- In₀.₄₃₇₅Al₀.₅₆₂₅As₀.₇₅Sb₀.₂₅/InₓAl₁₋ₓAs (x = 0.5) on In₀.₅Al₀.₅As(001): ML-HSE06 + SOC (remark: this method failed a lab check) hole barrier from the first layer into the second 0.35 eV